We used a machine-learned model to estimate what the named method would give for every value below; these are not calculations or measurements. Some random noise has been added.

[surrogate r2SCAN] The relaxed work of adhesion for Ni(111) bonded to TaN-ended TaN(11-21) (ε-TaN structure) with 2.9 atoms/nm² of O in between (remark: not checked against measurements) is 2.38 J/m2.
What does surrogate r2SCAN+rVV10 give for the relaxed interfacial work of separation of Cr(110) on anti-CdI2-type Ta2C(01-12) with 5.9e14 B atoms per square centimetre between them (remark: this method has passed no lab check, and failed one on pairs that react)? about 4.8 J/m².
When a film of Tl(0001) on ζ-Fe2N-type W2C(111) with Si at 6.1 atoms per nm² at the interface (remark: this method has passed no lab check, and failed one on pairs that react) is treated with surrogate r2SCAN+rVV10, the interfacial work of separation is 1.3 J/m².
The surrogate r2SCAN result for the interfacial work of separation (both surfaces relaxed, impurity retained by the one that binds it more strongly) of the Ta(110)/Pd2Si(10-11) (Fe2P structure) interface with 0.91 ML of Cl (remark: not checked against measurements) is 0.3 J/m².
Evaluating the work of separation (relaxed separated slabs minus the joined interface, per unit area, with the impurity on its preferred side) for Cu(111) bonded to ZrO2(101) (tetragonal zirconia structure) with 0.17 ML of F in between (remark: this method failed a lab check: a work of adhesion's change between two substrates) with surrogate r2SCAN+rVV10 gives 1.0 J/m².
